Rough figures, taken from calculations and perturbed at random

Si-I, P occupying one Si site as a nearest neighbour of a single Al atom replacing Si by approximate HSE06 → binding energy of the neutral pair 1.6 eV
wurtzite GaN, substitutional Cd on the Ga site with a single Cd atom replacing Ga as its nearest neighbour by approximate HSE06 → energy lowering upon pairing, Cd_Ga(0) + Cd_Ga(0) → Cd_Ga–Cd_Ga(0) 0.26 eV
alpha-Al2O3, C at a site normally held by Al directly beside Y on the Al sublattice by approximate HSE06 (remark: C_Al–Y_Al(-5) can rearrange into a lower defect; C_Al–Y_Al(-5) has rearranged away from the named sites; the host may rearrange around C_Al–Y_Al(-5); C_Al–Y_Al(-5) may not be converged; the host may rearrange around C_Al(-3)) → equilibrium binding energy at the conduction band's bottom 3.79 eV
beta-Ga2O3 [C2/m], Ti on Ga's site next to interstitial H by approximate HSE06 → pair binding energy (Ti_Ga(0) + H_i(+1) → Ti_Ga–H_i(+1)) -0.45 eV